Within ML-HSE06, the (01-11) surface of BaNa2S2 (P-3m1) (from the bulk band edges) is found to have an ionization potential of 4.87 eV.
a-Al2O3 with a largely disordered LuTi overlayer, with 2 interfacial O atoms per nm² was studied in ML-r2SCAN (remark: a learned potential made the glass), where its unrelaxed work of separation equals 4.36 J/m².